Ru₃Mo/ZrO₂
functional: ML-r2SCAN
remark: a learned potential made the glass
unrelaxed work of adhesion: 2.34 J/m2